Rough figures, taken from calculations and perturbed at random.

Density functional theory with approximate HSE06 puts the ε(+1/+2) − E$_v$ for N incorporated on the O sublattice next to N incorporated on the O sublattice in hafnon (HfSiO$_4$) at about 2.0 eV.
The predicted ε(0/+1) − E$_v$ for a Si-on-C antisite defect next to Ge incorporated on the Si sublattice in 4H-SiC (remark: Ge_Si–Si_C(+1) can rearrange into a lower defect; Ge_Si–Si_C(0) can rearrange into a lower defect), using approximate r2SCAN, is about 0.0 eV.
Our approximate PBE0 estimate of the ε(0/+1) − E$_v$ for Y incorporated on the Ca sublattice next to O incorporated on the F sublattice in fluorite CaF$_2$ is 3.7 eV.
Here the ε(-1/+1) − E$_v$ for Ga incorporated on the Al sublattice next to F incorporated on the O sublattice in corundum (Al$_2$O$_3$) is given by approximate r2SCAN as 6.4 eV.
Within approximate HSE06, the ε(-4/-3) − E$_v$ for a missing Si atom next to a missing O atom in N2 O1 Si2 (No. 36) (remark: v_O–v_Si(-3) may not be converged; v_O–v_Si(-4) may not be converged) comes to 5.71 eV.
For Zn incorporated on the Al sublattice next to C incorporated on the Al sublattice in α-Al$_2$O$_3$ (No. 167), the ε(+1/+2) − E$_v$ at the approximate HSE06 level of theory is about 0.31 eV.
Evaluating the ε(-1/0) − E$_v$ for Nb on Zr's site next to interstitial H in monoclinic ZrO2 (P21/c) with approximate PBE0 gives about 4.9 eV.
Estimated ε(+1/+2) − E$_v$ for a H interstitial next to Ca incorporated on the Hf sublattice in monoclinic HfO$_2$ (No. 14) (remark: the host may rearrange around Ca_Hf–H_i(+2); the host may rearrange around Ca_Hf–H_i(+1)) (approximate HSE06): -0.17 eV.
Turning to a substitutional Se impurity next to a substitutional Ge impurity in Si, the approximate r2SCAN ε(+1/+2) − E$_v$ amounts to about 0.7 eV.
We consider Ti on Al's site next to interstitial H in α-Al2O3 (R-3c), for which the approximate HSE06 ε(0/+1) − E$_v$ is about 4.3 eV.
Approximate HSE06 ε(0/+1) − E$_v$ for Be on C's site next to Sn on C's site in C (Fd-3m): 0.13 eV.
Method: approximate HSE06; property: ε(-2/-1) − E$_v$; structure: Mg incorporated on the Al sublattice next to Ca incorporated on the Al sublattice in Al1 N1; value: 2.27 eV.
If approximate r2SCAN is used for Cd incorporated on the Ga sublattice next to C incorporated on the Ga sublattice in Ga1 N1, the resulting ε(0/+1) − E$_v$ is about 0.75 eV.
